Properties predicted by machine learning for real and hypothetical materials.

We ran ML-r²SCAN on AlCr19CoIr3 (space group P-43m) and found that its shear modulus is 112 GPa.

When Zr₅Si₃(0001) grown on TiAl(101) is calculated with ML-r2SCAN+rVV10 (remark: this method failed a lab check), the work of separation is 3.1 J/m².

When Zn incorporated on the B sublattice in rhombohedral Sr₆CaZr(BO₃)₆ (space group R3̄, rhombohedral) is calculated with ML-r2SCAN with HSE06 band edges (remark: further charges may be stable), the transition level above valence band (0/-1) is 1.6 eV.

When 53.8Bi₂O₃-46.2WO₃ glass (mol%) is calculated with ML-r²SCAN (remark: a learned potential made the glass), the static dielectric constant is 23.

When hexagonal YCuO₃ (space group P6₃cm, hexagonal) is calculated with ML-r²SCAN, the shear modulus is 63 GPa.

When orthorhombic Ba₂TmInTe₅ (space group Cmc2₁, orthorhombic) is calculated with ML-r2SCAN+rVV10, the bulk modulus is 33 GPa.

When monoclinic YPbS₃ (space group P2₁/c, monoclinic) is calculated with ML-r²SCAN, the hole mass is 0.8 m_e.

When monoclinic Ca₂Ag₂SiO₅ (space group P2₁/m, monoclinic) is calculated with ML-r2SCAN+rVV10, the hole mass is 1.9 m_e.

We ran ML-r2SCAN+rVV10, quasi-harmonic to first order on triclinic Pr₃NdAl₈Ru₄O₂₄ (space group P1, triclinic) and found that its mean linear thermal expansion at 300 K by r2SCAN is 6 10⁻⁶/K.

We ran ML-HSE06 on Si₀.₈₈Mg₀.₀₆La₀.₀₆O₁.₂₀₆N₀.₄₆₉ glass (remark: a learned potential made the glass) and found that its estimated gap with tail states is 4.6 eV.

When the monoclinic NpPa₂Cr₃Se₄O₈(010) surface (space group P2₁/c, monoclinic) is calculated with ML-r2SCAN+rVV10, the ionization energy is 5.1 eV.

We ran ML-r2SCAN+rVV10 on In₂₃Te₇₇ glass (remark: a learned potential made the glass) and found that its formation energy is -0.1 eV/atom.

We ran ML-r2SCAN+rVV10 with HSE06 band edges on a film of AlAs(110) on Ba₂SnO₄(001) and found that its valence offset (film less substrate) is 1.9 eV.

When amorphous SiO2/HfO2 with an oxide layer of 75% Be and 25% Li is calculated with ML-r²SCAN (remark: a learned potential made the glass; this method failed a lab check; the HfO2 is largely crystalline), the threshold shift is -0.23 V.

We ran ML-r2SCAN+rVV10 with HSE06 band edges on the TaS₂/1L-BiOBr junction (remark: this method failed a lab check) and found that its electron barrier is 1.2 eV.

We ran ML-r²SCAN on Pd and Bi on each other's sites in LuPdBi (space group Pm-3m) (charge: 0) and found that its energy to exchange two nearby atoms is 4.0 eV.

We ran ML-HSE06+SOC on the interface of Hg₀.₂₅Mg₀.₇₅S₀.₀₆₂₅Se₀.₉₃₇₅ with In₀.₅Al₀.₄₃₇₅Ga₀.₀₆₂₅P₀.₈₁₂₅Sb₀.₁₈₇₅, strained to Zn₀.₁₈₇₅Mg₀.₈₁₂₅Se (110) (remark: this method failed a lab check) and found that its hole barrier from the first layer into the second is -1.0 eV.

When tetragonal Ti₄Ni₅Zn (space group P4/mmm, tetragonal) is calculated with ML-r²SCAN, the estimated band gap is 0.0 eV.

We ran ML-r2SCAN with HSE06 band edges on vanadium incorporated on the Nb sublattice in monoclinic indium niobate (remark: further charges may be stable) and found that its transition level above valence band (0/-1) is 3.3 eV.

We ran ML-r2SCAN+rVV10 with HSE06 band edges on Li(110) on In2O3(110) (bixbyite structure) and found that its electron barrier is -0.6 eV.

When Te₂₂Ge₁₂Se₆₆ glass is calculated with ML-r2SCAN+rVV10 (remark: a learned potential made the glass), the formation energy is 0.0 eV/atom.

When Ba3Se2S (space group Immm) is calculated with ML-r2SCAN+rVV10, the bulk modulus is 43 GPa.

When a neutral Rh monovacancy in trigonal LaRh₃B₂ (space group P3̄, trigonal) (under rhodium-rich conditions) is calculated with ML-r²SCAN, the defect formation energy is 2.3 eV.

We ran ML-r²SCAN on TlSbO2 (space group C2/c) and found that its electronic permittivity is 5.4.

We ran ML-r²SCAN on the monoclinic Sc₅TeP₅(010) surface (space group C2/m, monoclinic) and found that its work function is 4.5 eV.

When monoclinic Sc₈Ir₂Rh₁₃ (space group C2/m, monoclinic) is calculated with ML-r²SCAN, the estimated band gap is 0.0 eV.

When the interface of Al₀.₀₆₂₅Ga₀.₉₃₇₅Sb with Al₀.₄₃₇₅Ga₀.₅₆₂₅As₀.₅₆₂₅Sb₀.₄₃₇₅, strained to CdSe (001) is calculated with ML-HSE06+SOC (remark: this method failed a lab check), the hole barrier from the first layer into the second is 0.3 eV.

We ran ML-r²SCAN on amorphous Si74Mo26 oxynitride with 64% N (remark: a learned potential made the glass) and found that its static dielectric constant is 11.

When Ru incorporated on the P sublattice in orthorhombic P₂O₅ (phosphorus(V) oxide) (space group Pnma, orthorhombic) is calculated with an ML model of the study of a defect (r2SCAN+rVV10, against HSE06's band edges) (remark: further charges may be stable), the defect's formation energy in mid-gap, under the growth that favours it is 2.0 eV.

We ran ML-r²SCAN on tetragonal Nb₅Ru₁₀ZnSi₄ (space group P4/m, tetragonal) and found that its estimated band gap is 0.0 eV.

We ran ML-r2SCAN+rVV10 on CaHg2ZnTe4 (space group I-42m) and found that its hole mass is 0.8 m_e.

We ran ML-r2SCAN+rVV10 on In₂₆Sb₂₁Te₅₃ glass (remark: a learned potential made the glass) and found that its Young's modulus is 25 GPa.